{"compound": "Ga2Ni3Ba2", "space_group": "Pmna", "method": "ML-r2SCAN meta-GGA", "ħω_p [eV]": 2.27}
{"compound": "AlCr5Si3Ag", "space_group": "I-4m2", "method": "ML-r2SCAN meta-GGA", "ħω_p [eV]": 1.98}
{"compound": "Sn4SbTe5", "space_group": "I4/mmm", "method": "ML-r²SCAN+rVV10, from the Fermi surface", "⟨ħω_p⟩ [eV]": 3.46}
{"compound": "GaSc5", "space_group": "Amm2", "method": "ML-r2SCAN meta-GGA", "ħω_p [eV]": 2.08}